Estimated by a model fitted to DFT

Q: What does surrogate HSE06 give for the Si_O–Co_i complex in monoclinic hafnium(IV) oxide in P21/c, #14?
A: The pairing energy (positive means attraction) for (Si_O–Co_i)⁺¹ from Si_O⁰ + Co_i⁺¹ is 1.42 eV.

Task: estimate the estimated HSE06 result for the Sc_Al–V_O complex in sapphire (aluminum(III) oxide).
Answer: pairing energy (positive means attraction) for neutral pair from neutral constituents 0.56 eV

Task: estimate the ML-estimated HSE06 result for As on Si's site next to interstitial Li in diamond cubic Si in Fd-3m.
Answer: pairing energy (positive means attraction) for (As_Si–Li_i)⁰ from As_Si⁺¹ + Li_i⁺¹ + 2 e⁻ 0.04 eV

Q: What does surrogate HSE06 give for the Sn_W–Mn_i complex in 2H-tungsten(IV) sulfide?
A: The pairing energy (positive means attraction) for neutral pair from neutral constituents is 3.24 eV.

Q: What does ML-predicted HSE06 give for the Li_Zr–Y_Hf complex in ordered Hf0.5Zr0.5O2 in Pc, #7 (an ordered alloy)?
A: The pairing energy (positive means attraction) for neutral pair from neutral constituents is 1.18 eV.

Task: estimate the ML-HSE06 result for Cl on C's site next to O on C's site in 3C-SiC in F-43m.
Answer: pairing energy (positive means attraction) for (Cl_C–O_C)⁺¹ from Cl_C⁺¹ + O_C⁰ 1.1 eV

Task: estimate the estimated HSE06 result for the F_O–P_O complex in red copper oxide in Pn-3m, #224.
Answer: pairing energy (positive means attraction) for EF at the CBM -0.14 eV

Task: estimate the estimated HSE06 result for the Nb_Ga–Zn_Ga complex in β-gallium sesquioxide.
Answer: pairing energy (positive means attraction) for (Nb_Ga–Zn_Ga)⁰ from Nb_Ga⁺¹ + Zn_Ga⁻¹ 0.58 eV

Task: estimate the ML-estimated HSE06 result for the Ti_W–H_i complex in 2H-tungsten(IV) selenide in P63/mmc, #194.
Answer: pairing energy (positive means attraction) for neutral pair from neutral constituents 1.65 eV

Q: What does ML-predicted HSE06 give for Cl on Sb's site next to Nb on Ga's site in zinc-blende GaSb in F-43m?
A: The pairing energy (positive means attraction) for EF at midgap is 0.47 eV.

Q: What does ML-predicted HSE06 give for the Mn_Ga–Ti_Ga complex in gallium mononitride?
A: The pairing energy (positive means attraction) for neutral pair from neutral constituents is 1.92 eV.

Task: estimate the ML-estimated HSE06 result for the Ca_Be–Ga_Be complex in bromellite (beryllium monoxide).
Answer: pairing energy (positive means attraction) for (Ca_Be–Ga_Be)⁻³ from Ca_Be⁰ + Ga_Be⁻³ 0.61 eV

Q: What does ML-HSE06 give for Lu on Hf's site next to Ta on Si's site in HfSiO4 in I41/amd?
A: The pairing energy (positive means attraction) for (Lu_Hf–Ta_Si)⁻⁴ from Lu_Hf⁻¹ + Ta_Si⁻³ is -0.69 eV.

Task: estimate the surrogate HSE06 result for the Y_Al–O_i complex in aluminium nitride.
Answer: pairing energy (positive means attraction) for (Y_Al–O_i)⁺¹ from Y_Al⁰ + O_i⁺¹ 0.58 eV

Q: What does ML-estimated HSE06 give for the Mg_Ga–V_In complex in CuAu-I ordered In0.5Ga0.5As in P-4m2, #115 (an ordered alloy)?
A: The pairing energy (positive means attraction) for (Mg_Ga–V_In)⁰ from Mg_Ga⁻¹ + V_In⁰ + h⁺ is 0.95 eV.

Q: What does ML-predicted HSE06 give for Fe on Ga's site next to interstitial H in zinc-blende GaAs in F-43m?
A: The pairing energy (positive means attraction) for (Fe_Ga–H_i)⁰ from Fe_Ga⁻¹ + H_i⁺¹ is 0.94 eV.

Task: estimate the ML-predicted HSE06 result for the C_O–Cr_i complex in cubic scandium sesquioxide in Ia-3, #206.
Answer: pairing energy (positive means attraction) for (C_O–Cr_i)⁻¹ from C_O⁻² + Cr_i⁺¹ 1.83 eV

Q: What does ML-estimated HSE06 give for the Ga_Y–O_i complex in cubic yttrium sesquioxide in Ia-3, #206?
A: The pairing energy (positive means attraction) for (Ga_Y–O_i)⁺¹ from Ga_Y⁰ + O_i⁺¹ is 0.71 eV.

Q: What does ML-HSE06 give for the F_O–Zr_Ge complex in α-quartz germanium(IV) oxide in P3121, #152?
A: The pairing energy (positive means attraction) for EF at midgap is 0.6 eV.

Task: estimate the ML-predicted HSE06 result for the I_O–Nb_Si complex in alpha-quartz silicon(IV) oxide.
Answer: pairing energy (positive means attraction) for neutral pair from neutral constituents 2.43 eV

Task: estimate the ML-estimated HSE06 result for a vacancy of O next to interstitial Be in rutile TiO2 in P42/mnm.
Answer: pairing energy (positive means attraction) for neutral pair from neutral constituents 0.39 eV

Q: What does ML-HSE06 give for B on Mo's site next to Ga on Mo's site in 2H-MoS2 in P63/mmc?
A: The pairing energy (positive means attraction) for (B_Mo–Ga_Mo)⁻¹ from B_Mo⁰ + Ga_Mo⁻¹ is 0.64 eV.

Task: estimate the surrogate HSE06 result for the Ag_Ti–Mg_Sr complex in tetragonal strontium titanium trioxide in I4/mcm, #140.
Answer: pairing energy (positive means attraction) for (Ag_Ti–Mg_Sr)⁰ from Ag_Ti⁰ + Mg_Sr⁰ 0.32 eV

Task: estimate the estimated HSE06 result for the Ni_Ge–C_i complex in zincblende Si0.5Ge0.5 in F-43m, #216 (an ordered alloy).
Answer: pairing energy (positive means attraction) for (Ni_Ge–C_i)⁻¹ from Ni_Ge⁻¹ + C_i⁰ 1.33 eV

Q: What does surrogate HSE06 give for interstitial Cu next to interstitial N in rhombohedral LaAlO3 in R-3c?
A: The pairing energy (positive means attraction) for EF at the VBM is -1.15 eV.

Q: What does ML-predicted HSE06 give for the Ba_C–S_C complex in carbon in Fd-3m, #227?
A: The pairing energy (positive means attraction) for (Ba_C–S_C)⁰ from Ba_C⁻¹ + S_C⁺¹ is 5.24 eV.

Task: estimate the ML-HSE06 result for interstitial K next to interstitial K in hexagonal La2O3 in P-3m1.
Answer: pairing energy (positive means attraction) for EF at the CBM 0.07 eV

Q: What does ML-HSE06 give for the B_Si–In_Si complex in beta-trisilicon tetranitride in P63/m, #176?
A: The pairing energy (positive means attraction) for EF at midgap is -0.38 eV.

Task: estimate the ML-predicted HSE06 result for Li on Zn's site next to Sr on Zn's site in zinc-blende ZnSe in F-43m.
Answer: pairing energy (positive means attraction) for (Li_Zn–Sr_Zn)⁰ from Li_Zn⁻¹ + Sr_Zn⁰ + h⁺ 0.18 eV

Q: What does ML-HSE06 give for the K_Sn–La_Sn complex in cassiterite (tin(IV) oxide)?
A: The pairing energy (positive means attraction) for (K_Sn–La_Sn)⁻⁴ from K_Sn⁻³ + La_Sn⁻¹ is -0.86 eV.

Task: estimate the ML-estimated HSE06 result for the W_B–F_i complex in zincblende boron nitride.
Answer: pairing energy (positive means attraction) for (W_B–F_i)⁻¹ from W_B⁰ + F_i⁻¹ 1.29 eV

Q: What does ML-HSE06 give for the Hf_In–Na_i complex in indium gallium zinc oxide in P2/m, #10 (an ordered alloy)?
A: The pairing energy (positive means attraction) for neutral pair from neutral constituents is -0.23 eV.